# Predictions of a model fitted to DFT for materials that may not exist

Calculations on Mo4Ga3Ge (P4/mmm, No. 123) with ML-r2SCAN meta-GGA yield a bulk modulus of 196 GPa.
With ML-r2SCAN+rVV10 with HSE06 band edges, we obtain for the Cu2CdSiTe4 (110)/ZnGa2O4 (100) interface, fit 2 a valence offset (film less substrate) of 3.47 eV.
Calculations on Na2CuSb (F-43m, No. 216) with ML-r2SCAN meta-GGA yield an electronic permittivity by r2SCAN of 14.2.
With ML-r2SCANh, we obtain for SrAl2As2O (P6_3mc, No. 186) a static permittivity of 10.6.
Calculations on AgCu2PS4 (I-42m) with ML-HSE06 hybrid DFT yield an electronic permittivity of 6.70.
Calculations on Sr9Zr8SnO27 (P-31m, No. 162) with ML-r2SCAN meta-GGA yield an electronic permittivity of 4.17.
Calculations on amorphous W54Ge26Ga10Si10 oxide with ML-r2SCAN with HSE06's shift (remark: a learned potential made the glass; this method failed a lab check) yield a predicted Tauc gap of 4.29 eV.
With ML-r2SCAN+rVV10, we obtain for orthorhombic bismuth trifluoride a bulk modulus of 88 GPa.